{"formula": "CrO(OH) (chromium oxide hydroxide)", "sg": "#62", "xc": "ML-r2SCAN+U", "vibrational free energy (200 K) [meV/atom]": 135}
{"formula": "La3AgPtS7 (lanthanum silver platinum sulfide)", "sg": "#173", "xc": "ML-r²SCAN", "vibrational free energy (200 K) [meV/atom]": 10}